- Sr5AgZn4 [P4/mmm]: ML-DFT (r2SCAN) interband ε2 (1.5 eV) 7.5
- CaLaAgSi3 [Fmmm]: ML-DFT (r2SCAN) interband ε2 (1.5 eV) 12.0
- BaIrZn2Ga [P6/mmm]: ML-DFT (r2SCAN) interband ε2 (1.5 eV) 6.4
- CaPd3Si2 [Imma]: ML-DFT (r2SCAN) interband ε2 (1.5 eV) 16.7
- Sr2Pd2Sn3 [C2/m]: ML-DFT (r2SCAN) interband ε2 (1.5 eV) 20.8
- Zr4Rh2SbAs [Pm]: ML-DFT (r2SCAN) interband ε2 (1.5 eV) 20.9
- La3YAg4H2 [C2/m]: ML-DFT (r2SCAN) interband ε2 (1.5 eV) 18.3
- Ta2Ti5Ni6 [R-3m]: ML-DFT (r2SCAN) interband ε2 (1.5 eV) 29.5
- Sr3Ca4ZnNi3Ge3 [P63/m]: ML-DFT (r2SCAN) interband ε2 (1.5 eV) 16.9
- CaSc2Zn4Ga3Cu2 [P3m1]: ML-DFT (r2SCAN) interband ε2 (1.5 eV) 27.3
- Mo4Te2Ga [Immm]: ML-DFT (r2SCAN) interband ε2 (1.5 eV) 18.4
- Hf2Zn2Ni [P4/mbm]: ML-DFT (r2SCAN) interband ε2 (1.5 eV) 22.6
- ScFe2Ni3MoP2 [I4/mmm]: ML-DFT (r2SCAN) interband ε2 (1.5 eV) 29.6
- Al2V4CuGe3 [P-4m2]: ML-DFT (r2SCAN) interband ε2 (1.5 eV) 24.6
- Mg2Rh [Cmcm]: ML-DFT (r2SCAN) interband ε2 (1.5 eV) 22.6
- Pb7ZrSn8Te16 [C2/m]: ML-DFT (r2SCAN) interband ε2 (1.5 eV) 34.2